Within ML-r2SCAN, Cu4O(SeO3)3 (space group P-1) (remark: without LO-TO splitting) is found to have a highest-frequency Γ mode without LO–TO splitting of 841 cm^-1.
Within ML-r²SCAN+D3, a-Te-Ge-Se-Ga-Si (20 at.% Ge, 13 at.% Se, 9 at.% Ga and 7 at.% Si, balance Te) (remark: a learned potential made the glass) is found to have a ΔE_form of -0.08 eV atom⁻¹.
Within ML-r2SCAN, dilute-limit Rh incorporation in fcc Au is found to have an enthalpy of solution from the pure element of 0.53 eV.
Within ML-r²SCAN+rVV10, C13H13NO3S (space group P21) is found to have a formation energy per atom of -0.18 eV atom⁻¹.
a Nb3Ga contact on Cd2SeTe (110) was studied in ML-r2SCAN, where its interfacial energy σ equals 0.67 J/m2.
Within ML-HSE06, Sc6Br6N2Cl (space group P-31m) is found to have an estimated E_gap of 0.00 eV.
amorphous Ta77Nb12Hf11 oxide was studied in ML-r²SCAN with HSE06's shift (remark: a learned potential made the glass; this method failed a lab check), where its estimated optical gap E_opt from Tauc extrapolation equals 4.53 eV.
Within ML-r²SCAN+rVV10, Tl3YSe3 (space group I-4) is found to have an estimated E_gap of 1.48 eV.
Within ML-r2SCAN, the (103) surface plane of Zr5GaSi2 (space group Immm) is found to have an electron work function of 3.93 eV.
Within ML-r2SCAN, amorphous SiO2/HfO2 with an oxide layer of 75% Tm and 25% Ga (remark: a learned potential made the glass; this method failed a lab check; the HfO2 is largely crystalline) is found to have a ΔVt of -0.182 V.
PbTaCl7 (space group P21/m) was studied in ML-r2SCAN (remark: without LO-TO splitting), where its highest-frequency Γ mode without LO–TO splitting equals 367 cm^-1.
Within ML-r2SCAN, Sc4Hf3O12 (space group Cm) (temperature: 300) is found to have an isotope-pure κ_ph at T = 300 K, averaged over directions (BTE, r2SCAN) of 3.03 W/m·K.
Within ML-r2SCAN, the a-SiO2–Zn3Cr interface (remark: a learned potential made the glass) is found to have an ideal work of separation with unrelaxed surfaces of 0.16 J/m2.
a-Ge-S-Ga-Si (40 at.% S, 14 at.% Ga and 5 at.% Si, balance Ge) was studied in ML-r²SCAN+D3 (remark: a learned potential made the glass), where its estimated band gap (tail states excluded) equals 1.52 eV.
Within ML-r2SCAN, a dilute Ta solute in Mo (space group P63/mmc) is found to have an enthalpy of solution from the pure element of -0.48 eV.
Sb2TeSe3 (space group P1) was studied in ML-HSE06, where its estimated E_gap equals 0.94 eV.